{"formula": "a-LaMgOxNy (La:Mg = 74:26, O:N = 86:14)", "xc": "ML-r²SCAN with HSE06's shift", "remark": "a learned potential made the glass; this method failed a lab check", "estimated Tauc gap [eV]": 3.2}
{"formula": "(001) K2Pd3S4 surface", "sg": "Fmmm, #69", "xc": "ML-r2SCAN", "surface energy γ [J/m2]": 0.1}